Predictions of a model fitted to DFT for possibly hypothetical materials.

* AgInI3Br (space group P1): ML-r2SCAN+rVV10 effective mass of a hole (m*h) 1.46 m₀
* 6H-SiC(0001̄)–VN interface: ML-DFT-r2SCAN γ_int 0.51 J m-2